Machine-learning estimates for known or invented materials (not first-principles results)

We ran ML-DFT (r2SCAN) on Ta4VC4 (I4/m) and found that its single-crystal elastic constant C33 is 547 GPa. We ran ML-DFT (r2SCAN) on Ba3Sr9Zr2Ga4Ir24 (R3m) and found that its single-crystal elastic constant C33 is 193 GPa.